Neural-network predictions for possibly hypothetical materials.

Q: What does ML-r²SCAN+rVV10 give for a-Ge8Se20Te72 (remark: a learned potential made the glass)?
A: The mass per unit volume is 5.38 g/cm^3.